ML estimates (not simulated directly)

Mg on H's site in C12H12BIN2O3 (P-1) (in the growth that favours it most) was studied in ML-r2SCAN with HSE06 band edges (remark: further charges may be stable), where its formation energy (EF = Eg/2) equals 3.0 eV. Within an ML model of the study of a defect (r2SCAN+rVV10, against HSE06's band edges), an Au_i center in Na3BiTe4 (Cc, monoclinic) (remark: further charges may be stable) is found to have a defect formation energy at mid-gap under the most favorable growth conditions of 0.5 eV. Within ML-r2SCAN+rVV10 with HSE06 band edges, a Sr_Ba center in HgBaSe2 (Pmc2_1, orthorhombic) (under the most favorable growth conditions for the defect) (remark: further charges may be stable) is found to have a formation energy (EF = Eg/2) of 0.1 eV. Within ML-r2SCAN+rVV10 with HSE06 band edges, a Ti_Ac center in AcCl3 (P6_3/m, hexagonal) (under the most favorable growth conditions for the defect) (remark: further charges may be stable) is found to have a formation energy (EF = Eg/2) of 1.8 eV. A Ni_N center in zinc-blende AlN (under the most favorable growth conditions for the defect) was studied in ML-r2SCAN with HSE06 band edges (remark: further charges may be stable), where its formation energy (EF = Eg/2) equals 4.6 eV. A Se_S center in Al2BiS4 (P4/nnc, tetragonal) (under the most favorable growth conditions for the defect) was studied in ML-r2SCAN with HSE06 band edges (remark: further charges may be stable), where its formation energy (EF = Eg/2) equals 0.1 eV. Within ML-r2SCAN+rVV10 with HSE06 band edges, interstitial H in BaS8 (P2/c) (in the growth that favours it most) (remark: further charges may be stable) is found to have a formation energy (EF = Eg/2) of 1.1 eV. Within ML-r2SCAN with HSE06 band edges, a v_Y center in BiYS3 (Pnma, orthorhombic) (under the most favorable growth conditions for the defect) (remark: further charges may be stable) is found to have a formation energy (EF = Eg/2) of 1.4 eV. Co on P's site in RuP4 (P-1) (in the growth that favours it most) was studied in ML-r2SCAN with HSE06 band edges (remark: further charges may be stable), where its formation energy (EF = Eg/2) equals 2.4 eV. Ge on As's site in AsS (Pbcn) was studied in an ML model of the study of a defect (r2SCAN+rVV10, against HSE06's band edges) (remark: further charges may be stable), where its defect formation energy at mid-gap under the most favorable growth conditions equals 0.6 eV. Within ML-r2SCAN with HSE06 band edges, a H_i center in MgHAs (P4/nmm, tetragonal) (under the most favorable growth conditions for the defect) (remark: further charges may be stable) is found to have a formation energy (EF = Eg/2) of 1.4 eV. Within ML-r2SCAN with HSE06 band edges, a Mn_Al center in AlGaBN3 (P1, triclinic) (under the most favorable growth conditions for the defect) (remark: further charges may be stable) is found to have a formation energy (EF = Eg/2) of 1.1 eV.